{"formula": "indium triiodide", "sg": "R-3c, #167", "case": "(11-23) surface", "xc": "ML-r²SCAN", "ionization potential (IP) [eV]": 6.50}
{"formula": "Zn4As2Se", "sg": "P-4m2, #115", "case": "(001) surface", "xc": "ML-r2SCAN+rVV10", "ionization potential (IP) [eV]": 4.78}